Estimates from a network trained on simulations for possibly hypothetical materials (not first-principles results):

We ran ML-r2SCAN on nickel containing dissolved carbon at 600 kelvin and found that its GB segregation free energy is -0.8 eV.
When rhodium containing dissolved mercury at 600 kelvin is calculated with ML-r2SCAN, the GB segregation free energy is -0.7 eV.
We ran ML-r2SCAN on ruthenium containing dissolved sulfur at 550 kelvin and found that its GB segregation free energy is -1.7 eV.
When C in W at 650 K is calculated with ML-r2SCAN, the GB segregation free energy is -2.8 eV.